None of the values below was calculated or measured; each is a machine-learned estimate of what the named method would yield. Some random noise has been added.

ML-estimated r2SCAN interfacial segregation energy (energy at the preferred interface site, taking the semiconductor interior as zero) for the Co_i defect at the interface between Ti and Si(110) (remark: an idealized interface): about -2.5 eV.
Here the segregation energy (final minus initial energy as the dopant leaves the semiconductor interior for the best interface site) for a single Mg atom replacing Si where TaNi2 (relaxed from COD 1522278) meets Si(111) (remark: an idealized interface) is given by ML-estimated r2SCAN as -3.1 eV.
For the IrSi/Si(110) interface with a single P atom replacing Si (remark: an idealized interface), ML-estimated r2SCAN gives the interface segregation energy as about -0.6 eV.
[ML-estimated r2SCAN] The segregation energy (best interface site versus semiconductor bulk, negative values favour pile-up) for an extra Ta atom between lattice sites sitting between the Ni2B film and the Si(001) surface (remark: an idealized interface) is -2.16 eV.
Based on ML-estimated r2SCAN, the interface segregation energy (referenced to the dopant inside the semiconductor, negative if the best interface site attracts it) for an interface between Yb and Si(111) containing an extra Ta atom between lattice sites (remark: an idealized interface) is estimated at -2.09 eV.
The ML-estimated r2SCAN functional places the minimum segregation energy (interface minus semiconductor interior, at the most favourable site) for the Au_i defect at the boundary between Ge(001) and a film of amorphous Tm0.9Zn0.1O1.45 (remark: an idealized interface; a learned potential made the glass) at -2.77 eV.
In this work, the solute segregation energy (energy with the dopant at its preferred interface site less that with it in the semiconductor) for one N atom in an interstitial position at the interface between RhSb (relaxed from COD 9009911) and Si(001) (remark: an idealized interface) at the ML-estimated r2SCAN level is about -2.1 eV.
